{"formula": "Ge2As2S7", "sg": "Pc", "xc": "ML-r2SCAN meta-GGA", "mh* [mₑ]": 2.68}
{"formula": "PuCuOS", "sg": "P4/nmm", "xc": "ML-r2SCAN meta-GGA", "mh* [mₑ]": 4.3}